Estimates, from a fitted model

Chapter 3 focuses on Eu₂B₃HO₈, with an ML-estimated refractive index of 1.85.